Properties predicted by machine learning for materials that may not exist (not first-principles results).

RbNaYCl5 (rubidium sodium yttrium chloride) [C2/c]
functional: ML-HSE06
estimated band gap: 6.34 eV

Fe7CrMo12O48 (iron chromium molybdenum oxide) [P1]
functional: ML-HSE06
estimated band gap: 3.17 eV

Ti10RePPtO8 [R-3m]
functional: ML-HSE06
estimated band gap: 0.00 eV

Rb2NaTlBr6 (rubidium sodium thallium bromide) [P21/c]
functional: ML-HSE06
estimated band gap: 2.54 eV

CsAgSmYS4 [Cc]
functional: ML-HSE06
remark: 4f levels left out
estimated band gap: 2.56 eV

CaSr2IrO6 [P1]
functional: ML-HSE06
estimated band gap: 1.92 eV

KPbCuAs2S5 [P-1]
functional: ML-HSE06
estimated band gap: 2.17 eV

Sr6CoSnO8 (strontium cobalt tin oxide) [I41/acd]
functional: ML-HSE06
estimated band gap: 2.00 eV

Ag3Cu6Al intermetallic [P21/m]
functional: ML-HSE06
estimated band gap: 0.00 eV

CaAl2ZrN4 [R-3m]
functional: ML-HSE06
estimated band gap: 2.15 eV

NaZr2(VO4)3 [Fddd]
functional: ML-HSE06
estimated band gap: 4.16 eV

AlGeSe3 [P-31m]
functional: ML-DD-RSH-CAM with spin-orbit coupling
estimated band gap: 2.39 eV

YGaS2 (yttrium gallium sulfide) [R-3m]
functional: ML-evGW0
estimated band gap: 2.14 eV

BaMoS2F4 [P-1]
functional: ML-HSE06
estimated band gap: 2.14 eV

AgC3O5N5 [P21/c]
functional: ML-HSE06
estimated band gap: 2.62 eV

Na6FeP4 [P63mc]
functional: ML-HSE06
estimated band gap: 0.68 eV